Surrogate-model predictions

With ML-predicted HSE06 hybrid DFT, we obtain for the Na(Si)-Cuᵢ associate in α-quartz silicon(IV) oxide (remark: shallow levels aren't counted) an E(-1/-2) - E_VBM of 4.12 eV.
Calculations on Sbᵢ migration in aluminum(III) oxide in C2/m, no. 12 (θ-phase, q = +3) with ML-estimated r2SCAN meta-GGA yield a migration barrier of 1.44 eV.
With surrogate HSE06 hybrid DFT, we obtain for S on O's site next to interstitial Cr in β-Ga2O3 in C2/m a binding energy for (S(O)–Crᵢ)⁺⁶ formed from S(O)⁺⁴ + Crᵢ⁺² (energy cost of separating the pair) of -1.74 eV.
Calculations on La on Ga's site next to Zn on Ga's site in wurtzite GaN in P63mc with estimated HSE06 hybrid DFT (remark: shallow levels aren't counted) yield an E(+1/0) - E_VBM of 0.1 eV.
With ML-estimated HSE06 hybrid DFT, we obtain for the Cl(S)-Mnᵢ associate in 2H-moly disulfide a binding energy for (Cl(S)–Mnᵢ)⁺¹ formed from Cl(S)⁰ + Mnᵢ⁺¹ (energy cost of separating the pair) of 0.4 eV.
With ML-predicted HSE06 hybrid DFT, we obtain for the Si(Be)-V(Be) associate in wurtzite beryllium monoxide a binding energy for (Si(Be)–V(Be))⁺¹ formed from Si(Be)⁺² + V(Be)⁻¹ (energy cost of separating the pair) of 1.67 eV.
Calculations on the Nb(Hf)-Se(O) associate in baddeleyite-type hafnium(IV) oxide with ML-estimated HSE06 hybrid DFT yield a binding energy for (Nb(Hf)–Se(O))⁻² formed from Nb(Hf)⁻¹ + Se(O)⁻¹ (energy cost of separating the pair) of 0.68 eV.
Calculations on the V(Ge)-Coᵢ associate in zincblende Si₀.₅Ge₀.₅ in F4̄3m, no. 216 (atomically ordered alloy) with estimated HSE06 hybrid DFT yield a binding energy for (V(Ge)–Coᵢ)⁺¹ formed from V(Ge)⁰ + Coᵢ⁺¹ (energy cost of separating the pair) of 1.07 eV.